Estimated by a model fitted to DFT

formula, method, remark, work of separation (WoS) [J/m2]
cubic RhSi(110) on D022 NbGa3(101), ML-estimated r2SCAN+rVV10, -, 2.92
fcc Ag(110) on tetragonal MnGa(001), ML-estimated r2SCAN+rVV10, -, 2.7
orthorhombic Nb5B6(010) on ε-GaSe(0001), ML-estimated r2SCAN+rVV10, this method failed a lab check: work of separation, 1.59
defect chalcopyrite ZnIn2Se4(100) on cubic Li2S(110), ML-estimated r2SCAN+rVV10, -, 0.21
Fm-3m Cu(100) on Fdd2 Y3Ge5(011), ML-estimated r2SCAN+rVV10, -, 2.4
antiperovskite Ti3AlN(100) on tetragonal Sr2Nb5O9(001), ML-estimated r2SCAN+rVV10, -, 3.15
orthorhombic ZrGeTe4(010) on cubic KCl(110), ML-estimated r2SCAN+rVV10, -, 0.18
I4/mmm TiAl3(112) on I4/m Ti5Te4(100), ML-estimated r2SCAN+rVV10, -, 0.95